# A fitted model's guesses for known or invented materials

ML-r²SCAN gives RaGeSeO6 [P-31c, #163] an ion-clamped dielectric constant of 3.4. ML-HSE predicts that antimony on the tin site in Ag2HgSnTe3S [Cm, #8] (remark: further charges may be stable) has an ε(+/0) − Ev of 0.4 eV. ML-r²SCAN gives AlAsTe [Pnma, #62] an average linear thermal expansion coefficient at 300 K of 10 ×10⁻⁶ K⁻¹. ML-r²SCAN predicts that Al4CuAu7 [Pm, #6] has a ħω_p (r²SCAN) of 5.7 eV. ML-r2SCAN+rVV10 gives the divanadium carbide (111)/osmium(0001) interface (remark: this method failed a lab check) a work of separation (WoS) of 4.5 J/m2. ML-r²SCAN gives the (011) face of TlSr2BiO5 [Immm, #71] an ionization potential (IP) of 4.1 eV. ML-HSE predicts that amorphous Si30Te44Se26 (remark: a learned potential made the glass) has an estimated Eg excluding tail states of 2.1 eV. ML-r2SCAN with HSE06's shift predicts that amorphous Hf86Ba10La4 oxide (remark: a learned potential made the glass; this method failed a lab check) has an estimated band gap energy by the Tauc method of 5.5 eV. ML-r2SCAN+rVV10 gives In(101) on VN(001) (rock salt structure) (remark: this method failed a lab check) a work of separation (WoS) of 1.0 J/m2. ML-r²SCAN gives an isolated Ru impurity in Sr [I4/mmm, #139] a ΔH_sol (elemental solute reference) of 1.2 eV. ML-r²SCAN gives Pr2Cd6O8(O2) [P-1, #2] an electron effective mass of 0.4 m₀. ML-r2SCAN+rVV10 with HSE06 band edges predicts that P-3m1 SrMg2Bi2(0001) on I-42d CuGaSe2(101), fit 2 has a valence band offset (film relative to the substrate) of 1.1 eV. ML-r2SCAN with HSE06 band edges gives the chlorine interstitial in CaBi2ZrS6 [P-62c, #190] (optimal growth conditions for forming the defect) (remark: further charges may be stable) an E_form (EF at midgap) of 1.4 eV. ML-r²SCAN gives BaY3Al8In8B4 [P4/mmm, #123] an average linear thermal expansion coefficient at 300 K of 15 ×10⁻⁶ K⁻¹. ML-r2SCAN+rVV10 with HSE06 band edges predicts that copper niobium sulfide (110) grown on dicalcium stannide (100) has a valence band offset (film relative to the substrate) of -2.3 eV. ML-r2SCAN+U gives BaCoIrH6 [Pmn2_1, #31] an electron effective mass of 1.1 m₀. ML-r2SCAN with HSE06's shift predicts that non-crystalline 67SiO2·33MgO (remark: a learned potential made the glass; this method failed a lab check) has an estimated band gap energy by the Tauc method of 6.2 eV. an ML model of a dielectric-dependent hybrid + SOC predicts that the Ca0.5Ba0.5SnO3/Pb0.5Sr0.5HfO3 heterojunction grown on SrTiO3(001) (remark: this method failed a lab check) has a valence band offset (first layer relative to the second layer) of -1.7 eV. ML-r2SCAN+U and HSE06 gives KNaTl3BiF9 [I-4m2, #119] a total (electronic + ionic) dielectric constant of 20. ML-r2SCAN+rVV10 predicts that bilayer CuSe2Cl (remark: this method failed a lab check) has an interlayer separation energy of 0.28 J/m2. ML-r2SCAN+U predicts that SrCoSi2O6 [R3, #146] has an estimated band gap Eg of 3.5 eV. ML-r²SCAN predicts that the (112) surface of U4Zr5C9 [I4/mmm] has a work function Φ of 2.8 eV. ML-r2SCAN+U predicts that CsGdCoO3 [Cmcm, #63] has a hole mass of 4 m₀. an ML model of the study of a defect (r2SCAN, against HSE06's band edges) gives interstitial H in Sc2Mo3O12 [Pbcn] (remark: further charges may be stable) a defect formation enthalpy at mid-gap EF under the growth conditions most favourable to the defect of 0.0 eV. ML-r²SCAN gives the (112) face of HfZr3O8 [P-1, #2] (from the bulk band edges) an ionization potential (IP) of 7.1 eV. ML-r²SCAN gives crystalline HfNbN2 on amorphous ZrO2 (remark: a learned potential made the glass; this method failed a lab check) an effective work function of 3.8 eV. ML-r2SCAN+rVV10 gives Ba2Sc2Te5 [Cmc21] a bulk elastic modulus of 35 GPa. ML-r²SCAN predicts that non-crystalline 36.8La2O3·23.2Y2O3·40SiO2 (remark: a learned potential made the glass) has a formation energy E_f of -3.5 eV per atom. ML-r²SCAN predicts that the (100) face of Ca3Ti2O7 [Pnma, #62] has an ionization potential (IP) of 5.3 eV. ML-HSE predicts that Cd3Fe4(AsO4)6 [P-1, #2] has an estimated band gap Eg of 3.8 eV. ML-r2SCAN+rVV10 predicts that NaCa3Br7·4H2O [P2_1/m, #11] has a ΔHf of -1.7 eV per atom. ML-r2SCAN+rVV10 predicts that scandium monosulfide (100) on sodium magnesium fluoride (001), fit 3 (remark: this method failed a lab check) has a work of interfacial separation of 0.7 J/m2.